Machine-learning estimates, not calculations

Formula, Space group, Case, Theory, Result
GaAs, -, substitutional Si impurity at the As site complexed with a substitutional Ta impurity at the Ga site, ML-predicted HSE06, binding energy (positive if they attract) (between neutral defects) 1.41 eV
InGaZnO4, "P2/m, monoclinic", "substitutional Zr impurity at the Ga site complexed with a missing Ga atom, ordered alloy phase", ML-HSE06, binding energy (positive if they attract) (Fermi level at the conduction band's bottom) 1.59 eV
MgO, -, substitutional As impurity at the O site complexed with a substitutional Nb impurity at the Mg site, ML-HSE06, binding energy (positive if they attract) (Fermi level at the conduction band's bottom) 0.89 eV
alpha-quartz SiO2, -, substitutional N impurity at the O site complexed with interstitial O, estimated HSE06, binding energy (positive if they attract) (Fermi level at the valence band's top) 1.85 eV